Estimates, from a fitted model

# ML-estimated Debye characteristic temperature [K]; ML-estimated thermal conductivity κ [W/(m K)]
triclinic PbV₂S₄O₁₄ (P-1): 330 1.7
FeMoSi: 573 10
cubic InPd₂Lu (Fm-3m): 231 32
LaCu₀.₉₇Bi₀.₀₈Sb₁.₉₂: 229 16
Ni₄As₄S₅: 356 18
Au₀.₀₃Pd₀.₉₇Te₂: 206 19
orthorhombic Cu₂Ti₂As₂S₁₁ (Pnma): 283 1.8
K₃Br: 112 46
NiPrS: 294 9
CrSb₃: 247 5.4
Sr2MnZn2P2O2: 290 2.4
Cu₆La₂Ge₃: 304 14
NCl3: 160 1.6
SnAg₈Te₆: 142 0.27
V₃Re₇: 343 15
Si3RhC3N3: 668 22
Mo₂As: 373 13
MnIn₆Ni₃: 261 33
Zn₄La₃: 211 9
Hf₅Sb₃: 212 4.1
Ga₂Cr₂Sb₃: 261 2.9
DyGe₂Ni₅: 344 10
SnNiNb: 322 6.7
Ga₄Re₃Mn₂: 359 10
Mo₃Cu₂Sr₁₀N₁₄: 344 2.9
O₁₃Eu: 228 1.8
CuGdTe₃P: 189 1.2
Ti₂.₆₂Au₂Ga₀.₃₈: 278 12
NiSi₂O₆: 573 11
MgBa₆As₁₅: 223 1.0
LuB2N (R-3m): 559 28
Co₀.₇₃Fe₁.₂₇CrGa: 418 5.5